Machine-learning estimates, not calculations

When the Ca–K complex (Ca_Hf–K_i) in polar orthorhombic HfO2 [#29] is calculated with surrogate HSE06 (remark: shallow levels aren't counted), the transition level above valence band (-1/-3) is 5.91 eV.
We ran ML-HSE06 on the Al–F complex (Al_Si–F_i) in 4H-SiC and found that its binding energy (positive if they attract) (Al_Si(-1) + F_i(+1) → Al_Si–F_i(0)) is 1.04 eV.